These calculated values have been blurred a little, so none is exact.

System: F on O's site next to Ga on Al's site in theta-Al2O3 (C2/m); functional: approximate r2SCAN; lowest calculated energy vs. the NN pair (charge +1, separation 3.4 Å): about -0.32 eV.
For the interface of In$_{x}$Al$_{1-x}$As (x = 0.125) with AlAs$_{1-x}$Sb$_{x}$ (x = 0.8125) on a (001) InP substrate, the approximate HSE06 with spin–orbit coupling VBM of the first layer relative to the second layer is about -0.71 eV.
Approximate HSE06 charge-state transition level (2+/+) under the CBM for F$_\text{O}$–O$_\text{i}$ in Hf1 O2 (Pca2$_{1}$) (remark: the host may rearrange around F_O–O_i(+2); the host may rearrange around F_O–O_i(+1)): 5.40 eV.
Estimated Φ$_{Bn}$ shift for Se for Si in the film (site 4, with 4 Ti and 2 Ge as neighbours) at a contact of amorphous Ti0.50(Si,Ge)0.50 on Si0.5Ge0.5, sample 14 (approximate HSE06 with spin–orbit coupling): about 0.0 eV.
Based on approximate r2SCAN, the E$_{seg}$ at the most stable site for zinc in hexagonal close-packed cobalt at 400 K is estimated at -0.16 eV.
For Ca$_\text{Ga}$–Ge$_\text{Ga}$ in Ga1 N1, approximate HSE06 gives the E$_{b}$ (energy cost of separating the pair) for p-type limit, E$_{F}$ = E$_{v}$ as 0.03 eV.
The approximate r2SCAN number for the segregation energy E$_{seg}$ from the Si$_{0.5}$Ge$_{0.5}$ interior of Mg in place of Ge or Si at the interface of Si0.5Ge0.5 on Si(110) (1.19×10¹⁴ per cm²) (remark: another sort of site lies lower; the alloy is an ordered stand-in) is 0.1 eV.
Approximate HSE06 predicts the charge-state transition level (+/0) referenced to the VBM for a vacancy of Be next to a vacancy of Be in wurtzite BeO (P63mc) (remark: v_Be–v_Be(+1) can rearrange into a lower defect; the host may rearrange around v_Be–v_Be(+1); v_Be–v_Be can rearrange into a lower defect) to be 1.00 eV.
As for Ga$_\text{Si}$–Si$_\text{i}$ in Si (remark: Ga_Si–Si_i(+1) has rearranged away from the named sites), the E$_{b}$ (energy cost of separating the pair) for neutral defects with approximate HSE06 comes out at 2.66 eV.
The approximate r2SCAN (VASP, relaxed) data give the Φ$_{Bn}$ shift for the B-on-Si substitution with 6 Ti and 2 Si neighbours in the film of the a-Ti$_{0.50}$Si$_{0.50}$-on-Si contact (site 7, sample 8) as about -0.1 eV.
In this work, the segregation energy E$_{seg}$ from the Al$_{0.25}$Ga$_{0.75}$N interior for Cu as an interstitial at the interface of Al0.25Ga0.75N on GaN(0001) (2.85×10¹⁴ per cm²) at the approximate r2SCAN level is about 0.0 eV.
Property: charge-state transition level (+/0) referenced to the VBM; system: H$_\text{i}$–O$_\text{i}$ in alpha-quartz SiO$_{2}$ (P3$_{2}$21); approximate r2SCAN value: about 1.51 eV.
At the approximate HSE06 with spin–orbit coupling level, the CBM of the second layer relative to the first layer for InAs/Al0.6875Ga0.3125P0.1875Sb0.8125 on InAs(001) is 1.20 eV.
Approximate HSE06 migration energy along [1 1 0] for lanthanum diffusing interstitially in monoclinic HfO$_{2}$ (P2$_{1}$/c, charge state +3) (remark: In r2SCAN a form with the displaced host atom further from the guest, or the host further rearranged, lies up to 0.1 eV below the lowest compact form): 1.94 eV.
We consider the interface of InP with In$_{0.875}$Ga$_{0.125}$As$_{0.6875}$P$_{0.3125}$ on a (110) InP substrate, for which the approximate HSE06 with spin–orbit coupling CBM of the second layer relative to the first layer is -0.44 eV.
The approximate HSE06 number for the E$_{b}$ (energy cost of separating the pair) for n-type limit, E$_{F}$ = E$_{c}$ of Be on Ga's site next to Mn on Ga's site in wurtzite GaN (P63mc) is -0.2 eV.
